(1 3 2) LaPtCd surface [Cmcm, no. 63] by ML-r2SCAN meta-GGA => workfunction 3.23 eV
Mn11In6O3 [I4/mcm, no. 140], neutral Mn vacancy (VMn), Mn-rich by ML-r2SCAN meta-GGA => energy of formation 0.25 eV
InGaP2 with an a-Al0.6Lu0.4O1.5 overlayer by ML-r2SCAN with hybrid band edges (remark: a learned potential made the glass; this method failed a lab check) => conduction band discontinuity (barrier for electrons) 2.09 eV
melt-quenched amorphous Si0.61Al0.24Y0.15Ox by ML-r2SCAN+rVV10 (remark: a learned potential made the glass) => Young's modulus E 82 GPa